Within ML-DFT (r2SCAN), a (110)-oriented LaAgMo₂O₈ surface (space group C2/m) (from the bulk band edges) is found to have an ionization energy of 6.68 eV.